These calculated values have been blurred a little, so none is exact.

Using approximate HSE, we find that the binding energy Eb (positive means attraction) for neutral pair from neutral constituents for Si on Ga's site next to a vacancy of As in CuAu-I ordered InGaAs2 (P-4m2, an ordered alloy) is about -0.06 eV.
As for a substitutional zirconium impurity at the hafnium site neighboring a substitutional carbon impurity at the oxygen site in ferroelectric orthorhombic hafnium oxide, the binding energy Eb (positive means attraction) for neutral pair from neutral constituents with approximate HSE comes out at about -0.14 eV.
For reference, the approximate HSE binding energy Eb (positive means attraction) for neutral pair from neutral constituents for an interstitial hydrogen atom neighboring a substitutional oxygen impurity at the nitrogen site in AlN (aluminum nitride) is about 4.06 eV.
With the approximate HSE functional, the binding energy Eb (positive means attraction) for neutral pair from neutral constituents for a vacancy of Al next to a vacancy of O in θ-Al2O3 (C2/m) works out to about 6.8 eV.
With approximate HSE, the binding energy Eb (positive means attraction) for neutral pair from neutral constituents for a substitutional cadmium impurity at the gallium site neighboring a substitutional calcium impurity at the gallium site in GaN (gallium nitride) is about 0.23 eV.
With exchange and correlation described by approximate HSE, the binding energy Eb (positive means attraction) for neutral pair from neutral constituents for an interstitial hydrogen atom neighboring an oxygen vacancy in α-beryllium oxide is 2.46 eV.
For reference, the approximate HSE binding energy Eb (positive means attraction) for neutral pair from neutral constituents for an oxygen vacancy neighboring a nitrogen-on-oxygen antisite in sinoite (disilicon dinitride oxide) is -0.05 eV.
The approximate HSE binding energy Eb (positive means attraction) for neutral pair from neutral constituents for an oxygen vacancy neighboring a substitutional phosphorus impurity at the silicon site in zircon-type hafnium silicate is about 2.27 eV.
We report the approximate HSE binding energy Eb (positive means attraction) for neutral pair from neutral constituents for an interstitial hydrogen atom neighboring substitutional aluminum in cubic diamond (carbon) as about 3.5 eV.
When an interstitial lithium atom neighboring a substitutional aluminum impurity at the gallium site in beta-gallium oxide (C2/m) is treated with approximate HSE, the binding energy Eb (positive means attraction) for neutral pair from neutral constituents is about 0.1 eV.
In the case of K on Sn's site next to Y on Sn's site in alpha-SnO (P4/nmm), the binding energy Eb (positive means attraction) for neutral pair from neutral constituents from approximate HSE is 0.93 eV.
The predicted binding energy Eb (positive means attraction) for neutral pair from neutral constituents for an oxygen vacancy neighboring a substitutional lanthanum impurity at the hafnium site in hafnon (hafnium silicate), using approximate HSE, is about 3.80 eV.
Evaluating the binding energy Eb (positive means attraction) for neutral pair from neutral constituents for a substitutional fluorine impurity at the oxygen site neighboring a substitutional aluminum impurity at the germanium site in rutile germanium dioxide with approximate HSE gives about 4.11 eV.
For a substitutional hafnium impurity at the indium site neighboring a substitutional aluminum impurity at the zinc site in InGaZnO4 (IGZO) (P2/m, alloy with ordered site occupancy), the binding energy Eb (positive means attraction) for neutral pair from neutral constituents expected from approximate HSE is about -0.06 eV.
The predicted binding energy Eb (positive means attraction) for neutral pair from neutral constituents for a substitutional zirconium impurity at the gallium site neighboring a substitutional sulfur impurity at the oxygen site in monoclinic gallium oxide, using approximate HSE, is -0.62 eV.
Our approximate HSE estimate of the binding energy Eb (positive means attraction) for neutral pair from neutral constituents for interstitial gallium neighboring a substitutional nitrogen impurity at the oxygen site in monoclinic gallium oxide is 2.3 eV.
In the approximate HSE description of an interstitial hydrogen atom neighboring a substitutional lithium impurity at the beryllium site in wurtzite beryllium oxide, the binding energy Eb (positive means attraction) for neutral pair from neutral constituents is about 6.58 eV.
